Approximate values: calculated results with some random noise added.

The approximate hybrid DFT (HSE06) complex binding energy (Ca(Hf)′′ + Cuᵢ′ -> (Ca(Hf)-Cuᵢ)′′′, positive = bound) for the Ca–Cu complex (Ca(Hf)–Cuᵢ) in monoclinic hafnium dioxide (P2₁/c) is -0.20 eV.
Within approximate hybrid DFT (HSE06), the complex binding energy (C(O)′ + C(O)• -> (C(O)-C(O))×, positive = bound) for the C–C complex (C(O)–C(O)) in baddeleyite-type hafnium dioxide (remark: a level of C_O–C_O may be missing) comes to 5.1 eV.
With the approximate DFT (r2SCAN) functional, the segregation free energy at grain boundaries (ΔF_seg) for Mg in Pd at 650 K works out to -0.2 eV.
The entry for the B–P complex (B(Si)–P(Si)) in hafnon (hafnium orthosilicate) (remark: some electrons of B_Si–P_Si(-4) may be the host's own; B_Si–P_Si(-4) may not be converged; some electrons of P_Si(-3) may be the host's own) records the approximate DFT (r2SCAN) complex binding energy (B(Si)′ + P(Si)′′′ -> (B(Si)-P(Si))′′′′, positive = bound) as about -0.26 eV.
Approximate r²SCAN (VASP, relaxed, k points: 4) puts the dopant segregation energy referenced to the bulk for B in a void of the film (site 1, with 3 Ti and 5 Ge as neighbours) at a contact of amorphous Ti0.50Ge0.50 on Ge, sample 2 at about 0.5 eV.
The approximate DFT (r2SCAN) result for the activation energy for diffusion of Vac(Ag)-mediated Co(Ag) diffusion in fcc elemental silver (Fm3̄m) is about 1.32 eV.
The value we adopt for the approximate r²SCAN+rVV10 work of separation of Fm3̄m Th(111) on a Fm3̄m LaP(100) substrate (remark: this method failed a lab check: work of separation) is 1.4 J/m2.
The approximate hybrid DFT (HSE06) number for the complex binding energy (neutral defects, positive = bound) of the Ga–Te complex (Ga(Sb)–Te(Sb)) in zinc blende gallium(III) antimonide (remark: Ga_Sb(0) may not be converged) is 1.16 eV.
Applied to C on P's site next to a vacancy of In in zinc-blende InP (F-43m) (remark: C_P–v_In(0) can rearrange into a lower defect; C_P–v_In can rearrange into a lower defect; v_In(0) can rearrange into a lower defect; the host may rearrange around v_In(0); v_In can rearrange into a lower defect), approximate hybrid DFT (HSE06) gives the complex binding energy (neutral defects, positive = bound) as about 1.64 eV.
In the case of C on O's site next to Y on Zr's site in monoclinic ZrO2 (P21/c), the (-/3-) charge transition level above the VBM from approximate PBE0 is about 3.91 eV.
Modelling Zn migration by the vacancy mechanism in Rh (Fm-3m, fcc, on Rh's site, paired with a vacancy of Rh) with approximate DFT (r2SCAN), one finds that the vacancy–solute binding energy (positive values indicate attraction) is about 0.04 eV.
Approximate DFT (r2SCAN) | the Al–vacancy complex (Al(Si)–Vac(O)) in disilicon dinitride oxide (Si₂N₂O) (Cmc2₁) | lowest energy found relative to the nearest-neighbour configuration for defects 3.34 Å apart in charge state +1 | about 0.47 eV
Within the approximate DFT (r2SCAN) approximation, the ΔE_seg (bulk Si → interface) for the Si₀.₅Ge₀.₅/Si(001) heterojunction with Zn on an interfacial Ge or Si site (areal density 0.84 × 10¹⁴ cm⁻²) (remark: the alloy is an ordered stand-in) takes the value about -0.5 eV.
The (+/0) charge transition level below the CBM for the Ti–H complex (Ti(Hf)–Hᵢ) in monoclinic hafnium dioxide, according to approximate hybrid DFT (HSE06), is about 2.8 eV.
